Estimated by a model fitted to DFT

Q: What does ML-HSE06 give for Sr at the Hf position paired with Be at the Hf position (SrHf–BeHf) in monoclinic hafnium oxide (remark: shallow levels aren't counted)?
A: The (0/-) defect level above the top of the valence band is 1.32 eV.